Crystal; Space group; System; Method; Remark; (0/1−) defect level above the top of the valence band [eV]
LaMg2TaSb4; Pmn21; Eu on La's site; ML-r2SCAN with HSE06 band edges; further charges may be stable; 0.4
Ca3(AlO3)2; R-3c; interstitial Al; ML-HSE06; further charges may be stable; 5.3
Cu2Al2Te3S; C2, No. 5; Al-site Si; ML-DD-RSH-CAM; further charges may be stable; 1.7
SrCaTe2; P4/nmm, No. 129; Te-site O; ML-HSE06; further charges may be stable; 2.5
magnesium selenite; Pnma, No. 62; O-site N; ML-r2SCAN with HSE06 band edges; further charges may be stable; 2.2
BaCa2NiSi2O8; P-3, No. 147; vacant Si site; ML-HSE06; further charges may be stable; 2.2
Nb2Al3FeO10; P4/nmm, No. 129; Nb-on-Fe antisite; ML-r2SCAN with HSE06 band edges; further charges may be stable; 1.9
zinc telluride; F-43m, No. 216; Te-site Sb; ML-r2SCAN+rVV10 with HSE06 band edges; further charges may be stable; 0.3
zinc(II) oxide; F-43m, No. 216; O-site N; ML-HSE06; further charges may be stable; 1.5
Ba9In2Sb4P12; P21, No. 4; Ba-site Li; ML-DD-RSH-CAM; further charges may be stable; 0.1
Al4(P2S6)3; C2, No. 5; S-site Br; ML-r2SCAN+rVV10 with HSE06 band edges; further charges may be stable; 2.0
CaTm2Te4; P2/m, No. 10; Ca-on-Te antisite; ML-HSE06; "further charges may be stable; 4f levels left out"; 1.5